Machine-learning estimates for known or invented materials (not calculations):

[ML-r2SCAN+rVV10 with HSE06 band edges] NbIr (110) contact on PdSe2 (001) (remark: this method failed a lab check): electron Schottky barrier = 0.36 eV
[ML-r2SCAN+rVV10 with HSE06 band edges] Pm-3m Cu3Au(100) on P63/mmc MoSe2(0001) (remark: this method failed a lab check): electron Schottky barrier = 0.49 eV
[ML-r2SCAN+rVV10 with HSE06 band edges] Ti (10-10) contact on LaYO3 (100) (remark: this method failed a lab check): electron Schottky barrier = 1.74 eV
[ML-r2SCAN+rVV10 with HSE06 band edges] LaRh2 (100) contact on As2Te3 (001) (remark: this method failed a lab check): electron Schottky barrier = 0.26 eV
[ML-r2SCAN+rVV10 with HSE06 band edges] Ni3P (100) contact on La2Hf2O7 (110) (remark: this method failed a lab check): electron Schottky barrier = 2.48 eV
[ML-r2SCAN+rVV10 with HSE06 band edges] ErMg (110) contact on TiNiSn (110) (remark: this method failed a lab check; 4f levels left out): electron Schottky barrier = 0.05 eV
[ML-r2SCAN+rVV10 with HSE06 band edges] Re (10-10) contact on hexagonal MoTe2 (0001) (remark: this method failed a lab check): electron Schottky barrier = 0.45 eV
[ML-r2SCAN+rVV10 with HSE06 band edges] Al (111) contact on CaS (100) (remark: this method failed a lab check): electron Schottky barrier = 0.93 eV
[ML-r2SCAN+rVV10 with HSE06 band edges] BaMoO3 (110) contact on cubic ZnS (110), lattice match 2 (remark: this method failed a lab check): electron Schottky barrier = 1.25 eV
[ML-r2SCAN+rVV10 with HSE06 band edges] P21/c Pd7Se2(001) on P-4m2 InGaP2(100) [zincblende (110)] (remark: this method failed a lab check): electron Schottky barrier = 0.98 eV
[ML-r2SCAN+rVV10 with HSE06 band edges] ZrSi2 (021) contact on CaSc2O4 (001) (remark: this method failed a lab check): electron Schottky barrier = 1.38 eV
[ML-r2SCAN+rVV10 with HSE06 band edges] Pm-3m Ti3AlN(110) on I4/mmm Ba2ZnN2(001) (remark: this method failed a lab check): electron Schottky barrier = 0.21 eV
[ML-r2SCAN+rVV10 with HSE06 band edges] TiC (100) contact on InGaSb2 (100) [zincblende (110)] (remark: this method failed a lab check): electron Schottky barrier = -0.09 eV
[ML-r2SCAN+rVV10 with HSE06 band edges] LaSn3 (110) contact on LaYO3 (001) (remark: this method failed a lab check): electron Schottky barrier = 2.83 eV
[ML-r2SCAN+rVV10 with HSE06 band edges] R-3 Mo3Te4(10-11) on Pna21 LiB3O5(100) (remark: this method failed a lab check): electron Schottky barrier = 3.97 eV
[ML-r2SCAN+rVV10 with HSE06 band edges] FeCo (110) contact on hexagonal Si3N4 (10-10) (remark: this method failed a lab check): electron Schottky barrier = 3.74 eV
[ML-r2SCAN+rVV10 with HSE06 band edges] NdPt2 (100) contact on InSb (110) (remark: this method failed a lab check; 4f levels left out): electron Schottky barrier = -0.10 eV
[ML-r2SCAN+rVV10 with HSE06 band edges] tetragonal MoO2 (100) contact on cubic GeTe (110) (remark: this method failed a lab check): electron Schottky barrier = 0.53 eV
[ML-r2SCAN+rVV10 with HSE06 band edges] Zn (0001) contact on rhombohedral Al2O3 (0001) (remark: this method failed a lab check): electron Schottky barrier = 4.49 eV
[ML-r2SCAN+rVV10 with HSE06 band edges] In (110) contact on monoclinic BiVO4 (010) (remark: this method failed a lab check): electron Schottky barrier = 0.24 eV
[ML-r2SCAN+rVV10 with HSE06 band edges] CrB (010) contact on TiS3 (001) (remark: this method failed a lab check): electron Schottky barrier = 0.09 eV
[ML-r2SCAN+rVV10 with HSE06 band edges] TaNi2 (001) contact on SrCaGe (001) (remark: this method failed a lab check): electron Schottky barrier = 0.58 eV
[ML-r2SCAN+rVV10 with HSE06 band edges] V3Ge (110) contact on Mg2Sn (110) (remark: this method failed a lab check): electron Schottky barrier = 0.11 eV
[ML-r2SCAN+rVV10 with HSE06 band edges] Cu (110) contact on Sr2PdO3 (001) (remark: this method failed a lab check): electron Schottky barrier = 0.42 eV
[ML-r2SCAN+rVV10 with HSE06 band edges] Pnma Ir2Si(010) on Fd-3m ZnGa2O4(110) (remark: this method failed a lab check): electron Schottky barrier = 0.98 eV
[ML-r2SCAN+rVV10 with HSE06 band edges] Pd7Se4 (100) contact on CaMg2N2 (10-11) (remark: this method failed a lab check): electron Schottky barrier = 2.42 eV
[ML-r2SCAN+rVV10 with HSE06 band edges] TiAl3 (101) contact on Ga2Se3 (010) (remark: this method failed a lab check): electron Schottky barrier = 0.75 eV
[ML-r2SCAN+rVV10 with HSE06 band edges] RuAl (100) contact on Cu3NbS4 (110) (remark: this method failed a lab check): electron Schottky barrier = 0.98 eV
[ML-r2SCAN+rVV10 with HSE06 band edges] CuAu3 (100) contact on XeF2 (101), lattice match 2 (remark: this method failed a lab check): electron Schottky barrier = 1.12 eV
[ML-r2SCAN+rVV10 with HSE06 band edges] NdGa2 (0001) contact on UO3 (100) (remark: this method failed a lab check; 4f levels left out): electron Schottky barrier = 0.25 eV
[ML-r2SCAN+rVV10 with HSE06 band edges] Au (111) contact on Cu2SiS3 (010) (remark: this method failed a lab check): electron Schottky barrier = 1.64 eV
[ML-r2SCAN+rVV10 with HSE06 band edges] Fm-3m Ir(110) on Fm-3m Cs2PbCl6(100) (remark: this method failed a lab check): electron Schottky barrier = 0.34 eV